Surrogate-model predictions

At the estimated r2SCAN+rVV10 level, MgCu2-type HfMo2 (110) grown on orthorhombic LaGaO3 (001) (remark: this method failed a lab check: work of separation) shows a W_sep of 3.2 J/m2.
At the estimated r2SCAN+rVV10 level, cubic CsHgF3 (100) grown on cubic MgS (100) shows a W_sep of 1.48 J/m2.
According to estimated r2SCAN+rVV10, hexagonal Pd2Ge (11-21) grown on cubic TiW (110) [bcc (110)] has a W_sep of 3.97 J/m2.
At the estimated r2SCAN+rVV10 level, the Ta (110)/NaF (110) interface (remark: this method failed a lab check: a work of adhesion's change between two substrates) shows a W_sep of 1.02 J/m2.
At the estimated r2SCAN+rVV10 level, orthorhombic TiSi (110) grown on orthorhombic Ca2Si (011) (remark: this method failed a lab check: work of separation) shows a W_sep of 1.81 J/m2.
According to estimated r2SCAN+rVV10, cubic CdTe (110) grown on rhombohedral LaAlO3 (10-14) has a W_sep of 0.52 J/m2.
At the estimated r2SCAN+rVV10 level, Fm-3m Au(110) on Pm-3m Ni3Si(110) shows a W_sep of 3.52 J/m2.
According to estimated r2SCAN+rVV10, orthorhombic Nb3B4 (001) grown on hexagonal MoC (10-10) has a W_sep of 5.23 J/m2.
According to estimated r2SCAN+rVV10, hexagonal InN (10-10) grown on cotunnite-type BaH2 (001) has a W_sep of 1.3 J/m2.
At the estimated r2SCAN+rVV10 level, orthorhombic TiGe2 (111) grown on hexagonal AlB2 (0001) shows a W_sep of 1.9 J/m2.
According to estimated r2SCAN+rVV10, Fm-3m ThSe(100) on Pm-3m BaSnO3(100) (remark: this method failed a lab check: work of separation) has a W_sep of 4.14 J/m2.
At the estimated r2SCAN+rVV10 level, Pm-3m ZrRu(100) on P63/mmc Tb(0001) shows a W_sep of 4.27 J/m2.